Estimates, from a fitted model

ML-estimated thermal conductivity [W/(cm K)]:
ZnSiSb2 is 0.128
Be3As2 is 0.162
Zr4Fe8Sb25 is 0.0201
Cs2AgP is 0.0076
CuCr0.7Sn1.3S4 is 0.0116
Sr4ErLa3O10 (Cm) is 0.0112
Cd0.37Mg0.63Se is 0.0268
SrCdGe is 0.0167